Output of a DFT surrogate for possibly hypothetical materials.

We ran ML-r²SCAN+SOC on ZrP₂O₆Br₂ (P3̄m1) and found that its conduction-band spin-splitting coefficient α is 0.0000 eV Å.
We ran ML-r²SCAN+SOC on C5H6V2O4 (C2/c) and found that its conduction-band spin-splitting coefficient α is 0.0000 eV Å.
When SmNa₃Sb₂ (Ia3̄) is calculated with ML-r²SCAN+SOC, the conduction-band spin-splitting coefficient α is 0.0000 eV Å.
When C7H7BrO2Te (P21/c) is calculated with ML-r²SCAN+SOC, the conduction-band spin-splitting coefficient α is 0.0000 eV Å.
We ran ML-r²SCAN+SOC on Mg₃SrSb₂N₆ (Cmcm) and found that its conduction-band spin-splitting coefficient α is 0.0000 eV Å.
When Cs5InTe3 (P1) is calculated with ML-r²SCAN+SOC, the conduction-band spin-splitting coefficient α is 0.1232 eV Å.
When BaGe2 (Pnma) is calculated with ML-r²SCAN+SOC, the conduction-band spin-splitting coefficient α is 0.0000 eV Å.
We ran ML-r²SCAN+SOC on TlCuThSe3 (Cmcm) and found that its conduction-band spin-splitting coefficient α is 0.0000 eV Å.
When MnGeF₆ (P2/c) is calculated with ML-r²SCAN+SOC, the conduction-band spin-splitting coefficient α is 0.0000 eV Å.
We ran ML-r²SCAN+SOC on SnC₂NH₈I₃ (Pm) and found that its conduction-band spin-splitting coefficient α is 0.5863 eV Å.
When C6H2SrO4S (Pbcm) is calculated with ML-r²SCAN+SOC, the conduction-band spin-splitting coefficient α is 0.0000 eV Å.
When TiZrSr₃B₆O₁₆ (Pm) is calculated with ML-r²SCAN+SOC, the conduction-band spin-splitting coefficient α is 0.0482 eV Å.
We ran ML-r²SCAN+SOC on AuCu₂Li₂NaS₃ (Cmcm) and found that its conduction-band spin-splitting coefficient α is 0.0000 eV Å.
We ran ML-r²SCAN+SOC on C₁₄H₁₃BrO₅ (P1̄) and found that its conduction-band spin-splitting coefficient α is 0.0000 eV Å.
When HfCdNa₂O₄ (P2/m) is calculated with ML-r²SCAN+SOC, the conduction-band spin-splitting coefficient α is 0.0000 eV Å.
We ran ML-r²SCAN+SOC on ScCuRb₂Cl₆ (Fm3̄m) and found that its conduction-band spin-splitting coefficient α is 0.0000 eV Å.
When CaMg2N2 (I4/mmm) is calculated with ML-r²SCAN+SOC, the conduction-band spin-splitting coefficient α is 0.0000 eV Å.
When H₆C₁₄ClO₂F (Pnma) is calculated with ML-r²SCAN+SOC, the conduction-band spin-splitting coefficient α is 0.0000 eV Å.
We ran ML-r²SCAN+SOC on Cd₂Cs₂Se₂O (C2/m) and found that its conduction-band spin-splitting coefficient α is 0.0000 eV Å.
We ran ML-r²SCAN+SOC on TlCl (Cmcm) and found that its conduction-band spin-splitting coefficient α is 0.0000 eV Å.
When Sr₃AsN (Pnma) is calculated with ML-r²SCAN+SOC, the conduction-band spin-splitting coefficient α is 0.0000 eV Å.
When CuAlCl4 (P-42c) is calculated with ML-r²SCAN+SOC, the conduction-band spin-splitting coefficient α is 0.0557 eV Å.
We ran ML-r²SCAN+SOC on TiK₂I₄Cl₂ (C2/m) and found that its conduction-band spin-splitting coefficient α is 0.0000 eV Å.
We ran ML-r²SCAN+SOC on Si2Se3 (P1) and found that its conduction-band spin-splitting coefficient α is 0.1189 eV Å.